Surrogate-model predictions

estimated r2SCAN+rVV10 gives I41/amd Mo2N(100) on Pm-3m FeCo(110) a work of separation (WoS) of 3.88 J m⁻².
estimated r2SCAN+rVV10 predicts that Fm-3m Co2MnAl(100) on Pnma SrHfO3(010) (remark: this method failed a lab check: work of separation) has a work of separation (WoS) of 2.17 J m⁻².